Surrogate-model predictions

surrogate r2SCAN+rVV10 gives Y4C5(010) on Ti3AlN(110) a work of separation of 3.8 J/m². surrogate r2SCAN+rVV10 predicts that Hf3Ge(110) on ceria(110) (remark: this method failed a lab check: work of separation) has a work of separation of 3.46 J/m². surrogate r2SCAN+rVV10 predicts that SrTl(111) on thorium monotelluride (110) has a work of separation of 1.24 J/m². surrogate r2SCAN+rVV10 gives P63/mmc Mg(10-10) on Fm-3m Mg2Sn(111) (remark: this method failed a lab check: work of separation) a work of separation of 0.88 J/m². surrogate r2SCAN+rVV10 gives F-43m NbFeSb(100) on I-42d AgGaS2(101) a work of separation of 1.85 J/m². surrogate r2SCAN+rVV10 gives ruthenium(10-11) on tetragonal molybdenum dioxide (101) a work of separation of 3.16 J/m². surrogate r2SCAN+rVV10 predicts that ScNi2(111) on scandium diboride (0001) has a work of separation of 5.38 J/m². surrogate r2SCAN+rVV10 predicts that Pb(111) on CeO2(110) (fluorite structure) (remark: this method failed a lab check: a work of adhesion's change between two substrates) has a work of separation of 0.92 J/m². surrogate r2SCAN+rVV10 gives V2B3(111) on samarium(0001) a work of separation of 3.32 J/m². surrogate r2SCAN+rVV10 gives platinum silicide (101) on tungsten carbide (10-11) a work of separation of 3.4 J/m². surrogate r2SCAN+rVV10 predicts that PrMg(100) on scandium diboride (10-11) has a work of separation of 2.22 J/m². surrogate r2SCAN+rVV10 gives Fm-3m LaSb(100) on P4/mmm CuAu(110) a work of separation of 1.74 J/m². surrogate r2SCAN+rVV10 gives zinc orthostannate (010) [spinel (110)] on boron subphosphide (10-11) a work of separation of 3.27 J/m². surrogate r2SCAN+rVV10 gives P-3m1 TiTe2(0001) on Pnma HfSi(001) a work of separation of 1.23 J/m². surrogate r2SCAN+rVV10 predicts that Co2FeAl(111) on CoGa(110) has a work of separation of 3.37 J/m². surrogate r2SCAN+rVV10 predicts that platinum(111) on Hf3Si2(110) has a work of separation of 6.32 J/m². surrogate r2SCAN+rVV10 predicts that trimolybdenum silicide (100) on TiW(100) [bcc (100)] has a work of separation of 4.77 J/m². surrogate r2SCAN+rVV10 gives Pm-3m BaNbO3(100) on Pnma SrSnO3(010) (remark: this method failed a lab check: work of separation) a work of separation of 3.04 J/m². surrogate r2SCAN+rVV10 gives magnesium silicon arsenide (001) on Cu2ZnGeTe4(001) a work of separation of 1.06 J/m². surrogate r2SCAN+rVV10 predicts that manganese arsenide (10-10) on niobium diselenide (0001) has a work of separation of 0.46 J/m². surrogate r2SCAN+rVV10 gives tantalum dioxide (110) on triiron aluminide (100) a work of separation of 2.75 J/m². surrogate r2SCAN+rVV10 predicts that BaAg5(0001) on ScPd3(111) has a work of separation of 2.63 J/m². surrogate r2SCAN+rVV10 predicts that YPt2(110) on lead sulfide (110) (remark: this method failed a lab check: work of separation) has a work of separation of 1.53 J/m². surrogate r2SCAN+rVV10 predicts that Fm-3m Na2Se(111) on F-43m InAs(111)A has a work of separation of 0.53 J/m².